Surrogate-model predictions for known or invented materials (not simulated directly)

formula & space group & case & method & remark & result \\
\hline
cubic Pt & Fm$\bar{3}$m & isolated Ga impurity & ML-r2SCAN meta-GGA & - & solution enthalpy referenced to the pure solute element -1.84 eV \\
NiAl on top of CdSe(10$\bar{1}$0) & - & - & ML-r2SCAN meta-GGA & - & energy per unit interface area 1.21 J/m2 \\
monoclinic Zn$_{3}$P$_{2}$O$_{8}$ & C2/c & - & ML-HSE06 hybrid DFT & - & high-frequency dielectric constant 2.59 \\
ErZn12 on Si(110) & - & - & ML-r²SCAN with HSE06 band edges & this method failed a lab check; 4f levels left out & electron injection barrier 0.52 eV \\
monoclinic Sc$_{5}$GdO$_{11}$ & C2/c & - & ML-r2SCAN meta-GGA & - & enthalpy of formation -3.35 eV/atom \\
interface between Rh(001) and scheelite-structured LiYF$_{4}$(112) & - & - & ML-r²SCAN+rVV10 & this method failed a lab check & work of separation 0.63 J/m2 \\
non-crystalline S$_{64}$W$_{18}$Te$_{18}$ & - & - & ML-r2SCAN meta-GGA & a learned potential made the glass & static dielectric constant 12.2 \\
rhombohedral NbRb$_{7}$O$_{6}$ & R3 & - & ML-HSE06 hybrid DFT & without LO-TO splitting & highest-frequency Γ mode without LO–TO splitting 672 cm^-1 \\